At the ML-r²SCAN level, C4H5CdN2O4P (P21/c) shows a bulk modulus B$_0$ of 28.8 GPa.